Formula; Method; Remark; Work of separation W_sep [J m⁻²]
BiSe₂O₅(OH) homobilayer; ML-r²SCAN+rVV10; this method failed a lab check; 0.300